Machine-learning estimates for known or invented materials:

Crystal; Symmetry; System; Method; Result
(110) V2Tc2Ge surface; I4/mmm, No. 139; -; ML-r2SCAN; electron work function 4.7 eV
Ti with Se in solid solution (400 K); -; -; ML-r2SCAN; ΔG_seg at grain boundaries -0.6 eV
SrTeO4; Cmc21; -; ML-r2SCAN; electronic dielectric permittivity ε_el (r2SCAN meta-GGA) 3.6
elemental bismuth; R-3m, No. 166; Zr in dilute solid solution; ML-r²SCAN+rVV10; enthalpy of solution from the pure element 0.8 eV